# Approximate values from a learned model for real and hypothetical materials (not calculations)

[ML-r²SCAN and r²SCAN+rVV10] YMg5AgSe4S3 (P21): static k value = 10
[ML-DFT-r2SCAN] Ti8Cr3Co2NiRu3 (P4/mmm): heat of formation = -0.4 eV per atom
[ML-DFT-r2SCAN] Be6ZrWS8 (No. 216): static k value = 10
[ML-DFT-r2SCAN] YbInGa (No. 191): modulus of elasticity in shear = 38 GPa